Calculated results with some random noise added

monoclinic HfO2 (P21/c), F on O's site next to Zr on Hf's site by approximate HSE06 -> binding energy Eb for (F_O-Zr_Hf)[−1] from F_O[0] + Zr_Hf[−1] (positive = bound) -0.1 eV